Machine-learning estimates for possibly hypothetical materials

Formula & Theory & Unrelaxed work of separation [J/m²] \\
\hline
monolayer PtS2 on ZrSiSe & ML-r2SCAN+rVV10 & 0.28 \\
monolayer BiOBr on PdTe2 & ML-r2SCAN+rVV10 & 0.22 \\
monolayer HfSe2 on Ni(111) & ML-r2SCAN+rVV10 & 1.13 \\
1L GaTe supported on NiSi$_2$(110) & ML-r2SCAN+rVV10 & 0.34 \\
1L PbI$_2$ supported on Zn(10-10) & ML-r2SCAN+rVV10 & 0.25 \\
1L ZrS$_2$ supported on ZrSiTe & ML-r2SCAN+rVV10 & 0.26 \\
monolayer PbI2 on Cu3Au(111) & ML-r2SCAN+rVV10 & 0.39 \\
1L MoSi$_2$N$_4$ supported on Pd(111) & ML-r2SCAN+rVV10 & 0.61 \\